ML estimates (not simulated directly).

formula & space group & method & result \\
\hline
CaAl2SeS3 & P2/m & ML-r²SCAN+rVV10 & mh* 1.12 m0 \\
Ba2Sr2InSbO8 & P21 & ML-r2SCAN & mh* 2.35 m0 \\
LiPdCrO4 & Imma & ML-r²SCAN+U & mh* 4.7 m0 \\
Rb3Sr6Ga4As8P & Cmc21 & ML-r²SCAN+rVV10 & mh* 0.63 m0 \\
V2O4(OH) & C2/m & ML-r²SCAN+U & mh* 3.9 m0 \\
KCdLaF6 & P-31c & ML-r2SCAN & mh* 18.1 m0 \\
BiZrO3F & P-1 & ML-r²SCAN+rVV10 & mh* 2.25 m0 \\
Na2H3O & P2/m & ML-r²SCAN+rVV10 & mh* 5.0 m0 \\
cuspidine-type Gd4Al2O9 & - & ML-r2SCAN & mh* 11.3 m0 \\
CsYSc6SiS13 & P212121 & ML-r²SCAN+rVV10 & mh* 2.77 m0 \\
Rb6O2BrCl & Cmmm & ML-r²SCAN+rVV10 & mh* 1.87 m0 \\
LiMgSBr & P3m1 & ML-r²SCAN+rVV10 & mh* 2.13 m0 \\
CaTiN2 & Pnma & ML-r2SCAN & mh* 0.63 m0 \\
CsMnS2 & C2/m & ML-r²SCAN+rVV10 & mh* 2.71 m0 \\
Sb2As4S9 & C2/m & ML-r²SCAN+rVV10 & mh* 1.19 m0 \\
yttrium metaphosphate & Cc & ML-r2SCAN & mh* 10.2 m0 \\
K2UPu2S6 & C2/m & ML-r²SCAN+rVV10 & mh* 7.4 m0 \\
HgNi6O7 & P-3m1 & ML-r2SCAN & mh* 1.80 m0 \\
ThWO4(TeO3) & P21/c & ML-r2SCAN & mh* 4.5 m0 \\
Ba10LaMnSbRuO17 & P-1 & ML-r2SCAN & mh* 14.4 m0 \\
BiTa3O9 & P21/m & ML-r2SCAN & mh* 2.41 m0 \\
NaYbW2O8 & I-4 & ML-r2SCAN & mh* 7.3 m0 \\
CdZnSnSe4 & P1 & ML-r²SCAN+rVV10 & mh* 0.69 m0 \\
Sr2Si3O8 & C2/m & an ML model of a calculation of effective masses (r²SCAN on HSE06's structure, without spin-orbit coupling) & direction-averaged hole mass 3.21 m0 \\
AcGaTeO6 & P312 & ML-r2SCAN & mh* 4.3 m0 \\
Y4SiGeB4O16 & Pbcn & ML-r2SCAN & mh* 9.2 m0 \\
KTa(VO4)2 & P-1 & ML-r2SCAN & mh* 6.3 m0 \\
C14H12N4O3S & P21 & ML-r²SCAN+rVV10 & mh* 9.3 m0 \\
Li4GaBr5 & P3m1 & ML-r²SCAN+rVV10 & mh* 1.57 m0 \\
Ag2LaF8 & P21/c & ML-r²SCAN+U & mh* 14.6 m0 \\
sodium hexafluoroindate & Fm-3m & ML-r2SCAN & mh* 11.1 m0 \\
Na5TlF8 & Immm & ML-r²SCAN+rVV10 & mh* 7.0 m0 \\